Predictions of a model fitted to DFT for materials that may not exist

ML-r2SCAN predicts that the (10-13) surface of Ni3GeSi5 [P-3m1] has an E_vac − E_F of 4.82 eV.
ML-PBEsol gives the (110) facet of tetragonal Ag3Al intermetallic [I4/mmm, #139] an E_vac − E_F of 4.44 eV.
ML-r2SCAN gives the (201) facet of tetragonal Sc2FeAgC (scandium iron silver carbide) [P4/mmm, #123] an E_vac − E_F of 3.47 eV.
ML-r2SCAN predicts that the (001) facet of orthorhombic Co5Al6 intermetallic [Immm, #71] has an E_vac − E_F of 4.72 eV.
ML-r2SCAN predicts that the (2-1-16) facet of rhombohedral Ta3VSb4O4 [R3, #146] has an E_vac − E_F of 4.42 eV.
ML-r2SCAN+rVV10 predicts that the (10-14) facet of rhombohedral Na2Ca2Mg15 intermetallic [R-3m, #166] has an E_vac − E_F of 3.38 eV.
ML-r2SCAN gives the (011) facet of orthorhombic Mg2CoB2 (magnesium cobalt boride) [Immm, #71] an E_vac − E_F of 3.45 eV.
ML-r2SCAN gives the (121) facet of orthorhombic Pt6AuSc5 intermetallic [Immm, #71] an E_vac − E_F of 3.90 eV.